Machine-learning estimates (not first-principles results)

Calculations on Ta2FeCuF15 (P21/m) with ML-r2SCAN+U+rVV10 (remark: without LO-TO splitting) yield a maximum zone-center phonon frequency (no LO-TO splitting) of 769 cm-1.